Q: What does ML-r2SCAN+rVV10 give for the ZnTe (100)/ZnSb<sub>2</sub>O<sub>6</sub> (101) interface (remark: this method failed a lab check)?
A: The work of separation is 1.06 J/m².

Task: estimate the ML-r2SCAN+rVV10 result for Cmcm Zr3AlN(001) on Fm-3m VN(100) (remark: this method failed a lab check).
Answer: work of separation 2.78 J/m²